Rough figures, taken from calculations and perturbed at random.

In approximate HSE06 hybrid DFT, the binding energy (positive if they attract) (Na_Ca(-1) + v_F(+1) → Na_Ca–v_F(0)) associated with a F-site vacancy paired with a substitutional Na impurity at the Ca site in cubic CaF2 is about 0.50 eV.
Within approximate r2SCAN+rVV10 with HSE06 band edges, the valence offset (film less substrate) for hexagonal Si3N4 (10-10) on a tetragonal AlGaAs2 (100) [zincblende (110)] substrate comes to about -1.5 eV.
This section concerns substitutional Pb on the Si site at the GaP/Si(001) interface (incorporated dose: 1.69x10^14 at/cm2), whose energy relative to the main interface site (in place of Si, in the interior of Si) in approximate r2SCAN meta-GGA is 0.1 eV.
Here the hole barrier from the lower sheet into the upper for Cu2WS4/GaGeTe bilayer (remark: this method failed a lab check: barrier for holes) is given by approximate r2SCAN+rVV10 with HSE06 band edges as about 1.0 eV.
For the F interstitial paired with the F interstitial in diamond-cubic Ge (Fd-3m), the binding energy (positive if they attract) (between neutral defects) expected from approximate HSE06 hybrid DFT is 1.01 eV.
The hole barrier from the first layer into the second that approximate HSE06 with spin–orbit coupling assigns to the GaP0.8125Sb0.1875/GaAs heterojunction on GaAs(110) is about 0.27 eV.
Estimated binding energy (positive if they attract) (between neutral defects) for the F interstitial paired with a Ge-site vacancy in zinc-blende SiGe (F-43m, alloy with ordered site occupancy) (remark: v_Ge–F_i(0) can rearrange into a lower defect; v_Ge–F_i can rearrange into a lower defect; v_Ge(0) can rearrange into a lower defect; F_i can rearrange into a lower defect) (approximate HSE06 hybrid DFT): 3.5 eV.
Turning to a Hf-site vacancy paired with antisite Si on the Hf sublattice in hafnon (HfSiO4) (remark: the host may rearrange around Si_Hf–v_Hf(+3); the host may rearrange around Si_Hf–v_Hf(+2)), the approximate PBE0 transition level above valence band (+3/+2) amounts to about 0.75 eV.
If approximate HSE06 hybrid DFT is used for Si on Ga's site next to a vacancy of N in wurtzite GaN (P63mc), the resulting transition level above valence band (+1/0) is about 2.6 eV.
System: the interface between crystalline W3MoN4 and ZrO2, with 2 O/nm² at the interface (remark: a learned potential made the glass); functional: approximate r2SCAN meta-GGA; unrelaxed work of separation: 3.46 J/m².
The predicted transition level above valence band (+1/0) for F on O's site next to Li on Zn's site in InGaZnO4 (P2/m, an ordered alloy), using approximate PBE0, is about 0.96 eV.
We consider a ScRu/Ga2AsP (110) Schottky junction (remark: this method failed its lab check), for which the approximate r2SCAN with HSE06 band edges hole barrier is 0.6 eV.
Approximate r2SCAN meta-GGA predicts the segregation energy (from the interior of Si0.5Ge0.5) for the Si0.5Ge0.5/Si(110) interface containing F interstitials (incorporated dose: 1.19x10^14 at/cm2) (remark: the alloy is an ordered stand-in) to be 0.0 eV.
The approximate HSE06 hybrid DFT value of the metastable transition level above valence band (0/-1) for a substitutional Mg impurity at the Zr site paired with a substitutional F impurity at the O site in m-ZrO2 is 0.74 eV.
